Calculated results with some random noise added

At the approximate HSE06 level, F on the O sublattice immediately neighbouring Zn at a site normally held by Al in alpha-Al2O3 (space group R-3c) shows a complex binding energy with E_F at mid-gap of 1 eV.

At the approximate HSE06 level, C on the O site paired with C on the O site in low quartz (SiO2) (remark: the host may rearrange around C_O–C_O(+2)) shows a binding energy (positive if they attract) (C_O(0) + C_O(+2) → C_O–C_O(+2)) of 4.88 eV.

At the approximate HSE06 level, the Si_In-O_i pair in bixbyite In2O3 shows a binding energy (positive if they attract) (Fermi level at mid-gap) of 0.94 eV.

According to approximate HSE06, a complex of sulfur at an oxygen site and an extra, interstitial lithium atom in monoclinic HfO2 (space group P21/c) (remark: a level of S_O–Li_i may be missing) has a charge-conserving binding energy for S_O(+2) + Li_i(+1) → S_O–Li_i(+3) of -0.49 eV.

At the approximate HSE06 level, a nearest-neighbor pair of interstitial H and substitutional Si on the C sublattice in 4H-SiC shows a binding energy (Fermi level at mid-gap) of 0.69 eV.

According to approximate HSE06, the Te-on-Si substitution as a nearest neighbour of Te occupying one Si site in silicon has a binding energy evaluated at the valence band's top of -0.23 eV.

According to approximate HSE06, F on O's site next to Ge on La's site in hexagonal La2O3 (space group P-3m1) has a binding energy at E_F = the host's own trapped hole's level of 0.76 eV.

According to approximate HSE06, the O monovacancy as a nearest neighbour of Al on the Zr sublattice in Hf0.5Zr0.5O2 in hafnia's polar orthorhombic form, with Hf and Zr in alternate (001) planes has a binding energy (positive if they attract) (between neutral defects) of 3.46 eV.

According to approximate HSE06, the nitrogen vacancy beside scandium in place of one aluminum atom in wurtzite AlN (space group P63mc) has a binding energy of the pair in charge state -2 of 2.07 eV.

At the approximate HSE06 level, Mg on Zn's site next to interstitial O in InGaZnO4 (space group P2/m) (an ordered alloy) shows a binding energy (attraction positive) for Mg_Zn(0) + O_i(-2) → Mg_Zn–O_i(-2) of 0.14 eV.

At the approximate HSE06 level, a complex of boron in place of one magnesium atom and titanium on the magnesium site in rock-salt MgO (remark: B_Mg–Ti_Mg can rearrange into a lower defect) shows a binding energy (positive if they attract) (B_Mg(+1) + Ti_Mg(+1) → B_Mg–Ti_Mg(+2)) of 0.09 eV.